ML estimates for possibly hypothetical materials.

Q: What does ML-DFT (r2SCAN) give for the Zn_Gd–Gd_Zn double antisite in ZnGd4O7 (P-1) (charge: 0)?
A: The swap energy ΔE_swap for two nearby atoms is 1.24 eV.

Q: What does ML-DFT (r2SCAN) give for the CuPt/ZrO2 interface, with 4.5 O/nm² at the interface (remark: a learned potential made the glass)?
A: The work of adhesion Wad for rigid separation is 2.45 J m⁻².